Surrogate-model predictions

Compound & Method & W$_{sep}$ [J m-2] \\
\hline
tetragonal ZrS (001) with a rock-salt HoAs (100) overlayer & surrogate r2SCAN+rVV10 & 0.71 \\
cubic FeRh (111) with a bcc V (111) overlayer & surrogate r2SCAN+rVV10 & 5.86 \\